# Properties predicted by machine learning for real and hypothetical materials (not calculations)

1. ZnMo2F12 (R-3): ML-HSE06, on the structure from r2SCAN+U high-frequency relative permittivity 2.40
2. Au2O3 (R-3c): ML-r2SCAN meta-GGA effective mass of electrons 1.22 m_0
3. trigonal AgTe8Pd3 (P-3m1, trigonal), (0001) surface: ML-r2SCAN meta-GGA energy of adsorption of CO (r²SCAN meta-GGA) -0.18 eV
4. tetragonal LuAg2LaO2Se2 (I41/a, tetragonal): ML-r2SCAN meta-GGA high-frequency relative permittivity 7.07
5. ScAlWO6 (P-31c): ML-r2SCAN meta-GGA effective mass of electrons 1.76 m_0
6. orthorhombic Au9Al3Y12BaK2 (Amm2, orthorhombic): ML-r2SCAN+rVV10 modulus of elasticity in shear 17.6 GPa
7. PdAl on top of a-SiO2: ML-r2SCAN meta-GGA (remark: a learned potential made the glass) work per unit area to separate the interface without relaxation 0.46 J/m2
8. Zn2TeSe (P-4m2), Li on Zn's site, in the growth that favours it most: ML-r2SCAN+rVV10 with HSE06 band edges (remark: further charges may be stable) ΔHf (EF = E_VBM + Eg/2) 0.00 eV
9. monoclinic InAu4Ba (C2/m, monoclinic): ML-r2SCAN meta-GGA estimated energy gap 0.00 eV
10. orthorhombic SnZn2SiN4 (Pmn21, orthorhombic): ML-r2SCAN meta-GGA modulus of elasticity in shear 93 GPa
11. cubic Ga3InN4 (P-43m, cubic): ML-G0W0 with spin-orbit coupling estimated energy gap 2.23 eV
12. amorphous Sb17Ga18Se48Te17: ML-r2SCAN+rVV10 (remark: a learned potential made the glass) volumetric mass density 5.12 g cm⁻³